# Neural-network predictions (not calculations)

ML-DFT-r2SCAN run on a-SiO2/a-HfO2 interface with Nb–Zr oxide interlayer (cation ratio 50:50) (remark: a learned potential made the glass; this method failed a lab check; the HfO2 is largely crystalline) finished: threshold shift = -0.114 V
ML-DFT-r2SCAN run on amorphous SiO2/HfO2 with an oxide layer of 75% Ba and 25% Sn (remark: a learned potential made the glass; this method failed a lab check; the HfO2 is largely crystalline) finished: threshold shift = -1.099 V
ML-DFT-r2SCAN run on a-SiO2/a-HfO2 interface with Gd–Yb oxide interlayer (cation ratio 50:50) (remark: a learned potential made the glass; this method failed a lab check; the HfO2 is largely crystalline) finished: threshold shift = -0.374 V
ML-DFT-r2SCAN run on a-SiO2/a-HfO2 interface with Y–Al oxide interlayer (cation ratio 75:25) (remark: a learned potential made the glass; this method failed a lab check; the HfO2 is largely crystalline) finished: threshold shift = -0.288 V
ML-DFT-r2SCAN run on amorphous SiO2/HfO2 with an oxide layer of 50% La and 50% Tl, at 3.6×10¹⁴ cations/cm² (remark: a learned potential made the glass; this method failed a lab check; the HfO2 is largely crystalline) finished: threshold shift = -0.916 V
ML-DFT-r2SCAN run on a-SiO2/a-HfO2 heterostructure with a ternary oxide interlayer of 50 cation% Ga and 50 cation% Ce at a cation sheet density of 10.9×10¹⁴ cm⁻² (remark: a learned potential made the glass; this method failed a lab check; the HfO2 is largely crystalline) finished: threshold shift = -0.281 V
ML-DFT-r2SCAN run on a-SiO2/a-HfO2 interface with Ga–La oxide interlayer (cation ratio 75:25) (remark: a learned potential made the glass; this method failed a lab check; the HfO2 is largely crystalline) finished: threshold shift = -0.154 V
ML-DFT-r2SCAN run on amorphous SiO2/HfO2 with an oxide layer of 50% Lu and 50% V, at 3.6×10¹⁴ cations/cm² (remark: a learned potential made the glass; this method failed a lab check; the HfO2 is largely crystalline) finished: threshold shift = -0.120 V